{"compound": "Y(0001)/Mg-ended KMgF₃(001) interface", "method": "ML-r2SCAN+rVV10", "remark": "this method failed a lab check", "contact angle [degrees]": 107}